Machine-learning estimates, not calculations

Compound & Symmetry & Case & Theory & Result \\
\hline
monoclinic hafnia & P21/c & oxygen-vacancy-assisted migration of oxygen-site arsenic, 1+ charge state & ML-HSE06 & migration barrier 2.8 eV \\
4H-silicon carbide & - & sulfur–oxygen complex (S_Si–O_i) & estimated HSE06 & Eb (isolated defects minus complex) for neutral pair from neutral constituents 2.47 eV \\